Surrogate-model predictions

Calculations on a nearest-neighbor S_O–Y_Hf pair in m-hafnium(IV) oxide with estimated HSE06 yield an association energy for S_O[-] + Y_Hf[-] ⇌ (S_O-Y_Hf)[2-] (isolated defects minus complex) of 0.11 eV.